ML estimates for materials that may not exist (not simulated directly):

ML-HSE06 + spin-orbit coupling predicts that the In0.4375Ga0.5625As0.5625P0.4375/In0.5625Al0.125Ga0.3125As0.875Sb0.125 heterojunction, (001) orientation, at the in-plane lattice constant of In0.375Al0.625As (remark: this method failed a lab check) has a valence band offset ΔE_v (positive if lower in In0.5625Al0.125Ga0.3125As0.875Sb0.125) of -0.32 eV. ML-HSE06 + spin-orbit coupling predicts that the Al0.0625Ga0.9375As0.8125P0.1875/GaAs heterojunction, (110) orientation, at the in-plane lattice constant of Al0.3125Ga0.6875Sb (remark: this method failed a lab check) has a valence band offset ΔE_v (positive if lower in GaAs) of -0.06 eV. ML-HSE06 + spin-orbit coupling predicts that AlAs0.875P0.125/Hg0.1875Zn0.8125Se0.625Te0.375 on GaAs(001) (remark: this method failed a lab check) has a valence band offset ΔE_v (positive if lower in Hg0.1875Zn0.8125Se0.625Te0.375) of -0.46 eV. ML-HSE06 + spin-orbit coupling gives the InxAl1−xSb (x = 0.0625)/InAs1−xPx (x = 0.5625) heterojunction, (001) orientation, at the in-plane lattice constant of GaSb (remark: this method failed a lab check) a valence band offset ΔE_v (positive if lower in InAs0.4375P0.5625) of 0.39 eV. ML-HSE06 + spin-orbit coupling gives In0.1875Ga0.8125As0.25Sb0.75/Al0.9375Ga0.0625As0.5Sb0.5 on InP(001) (remark: this method failed a lab check) a valence band offset ΔE_v (positive if lower in Al0.9375Ga0.0625As0.5Sb0.5) of 0.78 eV. ML-HSE06 + spin-orbit coupling predicts that the Al0.625Ga0.375As0.4375P0.5625/AlAs1−xPx (x = 0.125) heterojunction, (110) orientation, at the in-plane lattice constant of GaAs (remark: this method failed a lab check) has a valence band offset ΔE_v (positive if lower in AlAs0.875P0.125) of 0.09 eV. ML-HSE06 + spin-orbit coupling predicts that the CdTe/CdSe1−xTex (x = 0.9375) heterojunction, (110) orientation, at the in-plane lattice constant of Zn0.6875Cd0.3125Te (remark: this method failed a lab check) has a valence band offset ΔE_v (positive if lower in CdSe0.0625Te0.9375) of 0.04 eV. ML-HSE06 + spin-orbit coupling predicts that the In0.0625Ga0.9375P0.5625Sb0.4375/In0.0625Al0.9375As0.75P0.25 heterojunction, (001) orientation, at the in-plane lattice constant of GaAs0.625Sb0.375 (remark: this method failed a lab check) has a valence band offset ΔE_v (positive if lower in In0.0625Al0.9375As0.75P0.25) of 0.74 eV. ML-HSE06 + spin-orbit coupling gives the AlAs1−xPx (x = 0.0625)/CdS heterojunction, (001) orientation, at the in-plane lattice constant of GaAs (remark: this method failed a lab check) a valence band offset ΔE_v (positive if lower in CdS) of 0.94 eV. ML-HSE06 + spin-orbit coupling predicts that Al0.3125Ga0.6875As0.9375Sb0.0625/In0.25Al0.75As on GaSb(001) (remark: this method failed a lab check) has a valence band offset ΔE_v (positive if lower in In0.25Al0.75As) of 0.37 eV. ML-HSE06 + spin-orbit coupling gives the MgTe/HgxMg1−xTe (x = 0.5625) heterojunction, (001) orientation, at the in-plane lattice constant of CdTe (remark: this method failed a lab check) a valence band offset ΔE_v (positive if lower in Hg0.5625Mg0.4375Te) of -0.67 eV. ML-HSE06 + spin-orbit coupling predicts that the GaAs/AlxGa1−xP (x = 0.3125) heterojunction, (001) orientation, at the in-plane lattice constant of GaAs (remark: this method failed a lab check) has a valence band offset ΔE_v (positive if lower in Al0.3125Ga0.6875P) of 0.48 eV. ML-HSE06 + spin-orbit coupling gives the AlAs1−xSbx (x = 0.8125)/InxAl1−xAs (x = 0.5) heterojunction, (001) orientation, at the in-plane lattice constant of GaSb (remark: this method failed a lab check) a valence band offset ΔE_v (positive if lower in In0.5Al0.5As) of 0.23 eV. ML-HSE06 + spin-orbit coupling predicts that In0.4375Ga0.5625As/In0.5Al0.125Ga0.375As on InP(001) (remark: this method failed a lab check) has a valence band offset ΔE_v (positive if lower in In0.5Al0.125Ga0.375As) of 0.08 eV. ML-HSE06 + spin-orbit coupling predicts that the Al0.0625Ga0.9375As0.25Sb0.75/InAs1−xPx (x = 0.75) heterojunction, (110) orientation, at the in-plane lattice constant of GaAs (remark: this method failed a lab check) has a valence band offset ΔE_v (positive if lower in InAs0.25P0.75) of 0.94 eV. ML-HSE06 + spin-orbit coupling predicts that the AlxGa1−xAs (x = 0.375)/Al0.6875Ga0.3125As0.6875P0.3125 heterojunction, (110) orientation, at the in-plane lattice constant of Si0.125Ge0.875 (remark: this method failed a lab check) has a valence band offset ΔE_v (positive if lower in Al0.6875Ga0.3125As0.6875P0.3125) of 0.32 eV. ML-HSE06 + spin-orbit coupling predicts that the AlAs1−xPx (x = 0.5625)/InxGa1−xP (x = 0.5625) heterojunction, (001) orientation, at the in-plane lattice constant of GaAs (remark: this method failed a lab check) has a valence band offset ΔE_v (positive if lower in In0.5625Ga0.4375P) of -0.28 eV. ML-HSE06 + spin-orbit coupling predicts that the Si1−xSnx (x = 0.0625)/Ge heterojunction, (110) orientation, at the in-plane lattice constant of Si0.75Ge0.25 (remark: this method failed a lab check) has a valence band offset ΔE_v (positive if lower in Ge) of -0.80 eV. ML-HSE06 + spin-orbit coupling predicts that the Si1−xGex (x = 0.4375)/Si1−xGex (x = 0.0625) heterojunction, (001) orientation, at the in-plane lattice constant of Si0.5Ge0.5 (remark: this method failed a lab check) has a valence band offset ΔE_v (positive if lower in Si0.9375Ge0.0625) of 0.19 eV. ML-HSE06 + spin-orbit coupling predicts that the InxGa1−xSb (x = 0.3125)/InxAl1−xSb (x = 0.1875) heterojunction, (110) orientation, at the in-plane lattice constant of InAs (remark: this method failed a lab check) has a valence band offset ΔE_v (positive if lower in In0.1875Al0.8125Sb) of 0.39 eV. ML-HSE06 + spin-orbit coupling predicts that the InxAl1−xP (x = 0.9375)/HgxCd1−xS (x = 0.25) heterojunction, (001) orientation, at the in-plane lattice constant of In0.75Al0.25As (remark: this method failed a lab check) has a valence band offset ΔE_v (positive if lower in Hg0.25Cd0.75S) of 0.61 eV. ML-HSE06 + spin-orbit coupling predicts that the InxGa1−xAs (x = 0.375)/In0.5Al0.5As0.375P0.625 heterojunction, (001) orientation, at the in-plane lattice constant of GaAs (remark: this method failed a lab check) has a valence band offset ΔE_v (positive if lower in In0.5Al0.5As0.375P0.625) of 0.62 eV. ML-HSE06 + spin-orbit coupling predicts that GaAs/Si0.875Ge0.125 on GaAs(001) (remark: this method failed a lab check) has a valence band offset ΔE_v (positive if lower in Si0.875Ge0.125) of 0.02 eV. ML-HSE06 + spin-orbit coupling gives the Si1−xGex (x = 0.65625)/Si heterojunction, (001) orientation, at the in-plane lattice constant of Si0.75Ge0.25 (remark: this method failed a lab check) a valence band offset ΔE_v (positive if lower in Si) of 0.57 eV. ML-HSE06 + spin-orbit coupling predicts that InAs/In0.0625Al0.9375Sb on InP(110) (remark: this method failed a lab check) has a valence band offset ΔE_v (positive if lower in In0.0625Al0.9375Sb) of -0.37 eV. ML-HSE06 + spin-orbit coupling gives the InxGa1−xAs (x = 0.5625)/In0.4375Ga0.5625As0.8125P0.125Sb0.0625 heterojunction, (110) orientation, at the in-plane lattice constant of InP (remark: this method failed a lab check) a valence band offset ΔE_v (positive if lower in In0.4375Ga0.5625As0.8125P0.125Sb0.0625) of -0.04 eV. ML-HSE06 + spin-orbit coupling gives the InxAl1−xAs (x = 0.0625)/GaAs0.25P0.6875Sb0.0625 heterojunction, (001) orientation, at the in-plane lattice constant of InAs (remark: this method failed a lab check) a valence band offset ΔE_v (positive if lower in GaAs0.25P0.6875Sb0.0625) of -0.47 eV. ML-HSE06 + spin-orbit coupling gives the In0.0625Al0.0625Ga0.875Sb/AlxGa1−xSb (x = 0.75) heterojunction, (001) orientation, at the in-plane lattice constant of GaSb (remark: this method failed a lab check) a valence band offset ΔE_v (positive if lower in Al0.75Ga0.25Sb) of 0.33 eV. ML-HSE06 + spin-orbit coupling predicts that the InSb/Al0.625Ga0.375As0.125Sb0.875 heterojunction, (001) orientation, at the in-plane lattice constant of InP (remark: this method failed a lab check) has a valence band offset ΔE_v (positive if lower in Al0.625Ga0.375As0.125Sb0.875) of 0.67 eV. ML-HSE06 + spin-orbit coupling predicts that the AlAs1−xPx (x = 0.875)/In0.3125Al0.1875Ga0.5P heterojunction, (001) orientation, at the in-plane lattice constant of GaP (remark: this method failed a lab check) has a valence band offset ΔE_v (positive if lower in In0.3125Al0.1875Ga0.5P) of -0.50 eV. ML-HSE06 + spin-orbit coupling gives the InxAl1−xP (x = 0.875)/InAs1−xPx (x = 0.8125) heterojunction, (001) orientation, at the in-plane lattice constant of InP (remark: this method failed a lab check) a valence band offset ΔE_v (positive if lower in InAs0.1875P0.8125) of -0.16 eV. ML-HSE06 + spin-orbit coupling predicts that the In0.1875Ga0.8125As0.25Sb0.75/InSb heterojunction, (110) orientation, at the in-plane lattice constant of InP (remark: this method failed a lab check) has a valence band offset ΔE_v (positive if lower in InSb) of -0.46 eV.